## As6 Ru1 Y5 in C2/m, monoclinic
ML-r2SCAN results
bare plasma frequency ωpl: 1.89 eV

## amorphous As62Ta25Ti13 oxide
an ML model of a learned potential results
volumetric mass density: 4.51 g cm⁻³

## (101) S4 Si2 Te9 Y6 surface in Pm, monoclinic
ML-r2SCAN+rVV10 results
E_vac − E_VBM: 5.32 eV

## TlCdI3 in Pnma
ML-r2SCAN results
shear modulus G: 7.9 GPa

## (10-10) Li1 N3 Nb1 Tc1 surface in P6_3mc, hexagonal
ML-r2SCAN results
WF: 3.77 eV

## manganese metal in P6_3/mmc, hexagonal, Rh at infinite dilution
ML-r2SCAN results
heat of solution ΔH_sol from the pure element: -0.94 eV

## Zn3Bi4O9 in R3m
ML-DD-r2SCANH with spin-orbit coupling results
estimated bandgap: 3.25 eV

## KZr2O2P in R3m
ML-r2SCAN results
estimated bandgap: 0.00 eV

## ordered MgSe0.75S0.25 in Pmn2_1, orthorhombic, Ge atom occupying a Se lattice site
ML-r2SCAN+rVV10 with HSE06 band edges results
remark: further charges may be stable
(0/-) defect level above the top of the valence band: 2.48 eV

## film of SrTi on a-HfO2
ML-r2SCAN results
remark: a learned potential made the glass
unrelaxed work of separation: 2.88 J/m2

## amorphous Ti65Si17Sc10Al8 oxide
ML-HSE06 results
remark: a learned potential made the glass
estimated E_gap (incl. tail states): 4.09 eV

## Ga(010) on CaF2(110) (fluorite structure)
ML-r2SCAN+rVV10 results
remark: this method failed a lab check
interfacial work of separation: 0.37 J/m2